# Surrogate-model predictions for known or invented materials

We ran ML-r²SCAN, quasi-harmonic to first order on Ti4CoIr in No. 148 and found that its αV/3 at room temperature (r2SCAN) is 7.7 10⁻⁶/K.